Neither calculated nor measured, every value below is a machine-learned model's estimate of what the named method would find. Some random noise has been added.

For the association energy (neutral defects, positive if bound) of a vacancy of Te next to Cl on Te's site in ZnTe (F-43m), surrogate HSE06 yields 0.6 eV.
For the interfacial segregation energy (energy at the preferred interface site, taking the semiconductor interior as zero) of an interface between Zr0.8Sc0.2O1.9 and Ge(001) containing a substitutional C atom (remark: an idealized interface; a learned potential made the glass), surrogate r2SCAN yields -1.1 eV.
Surrogate HSE06 interstitial binding energy (relative to the existing neutral cluster and a distant neutral interstitial, positive if bound) for one Ta atom in an interstitial position held at the vacancy-dopant cluster Be4V in diamond cubic silicon (Fd-3m, No. 227): about 2.7 eV.
At the surrogate r2SCAN level, the segregation energy (dopant energy at the best interface site minus that inside the semiconductor) for an extra Zr atom between lattice sites sitting between the Sc0.9Hf0.1O1.55 film and the Si(001) surface (remark: an idealized interface; a learned potential made the glass) is -2.8 eV.
Turning to Te on Ge's site next to interstitial Ta in diamond-cubic Ge (Fd-3m), the surrogate HSE06 association energy (isolated defects minus complex) for neutral defects amounts to 1.26 eV.
Surrogate HSE06 | Sn on a lattice site adjacent to interstitial N (Sn_Ge–Nᵢ) in diamond-cubic Ge | association energy (positive means attraction) for neutral defects | 0.30 eV
For a Sc–B defect pair (Sc(Si)–B(i)) in elemental silicon-I, surrogate HSE06 gives the binding energy of the complex (isolated defects minus complex) for neutral defects as 4.4 eV.
For reference, the surrogate HSE06 Eb (neutral pair from neutral constituents, energy cost of separating the pair) for N_Si–Se_Si in zincblende Si0.5Ge0.5 (F-43m, no. 216, alloy in an ordered configuration) is 0.91 eV.
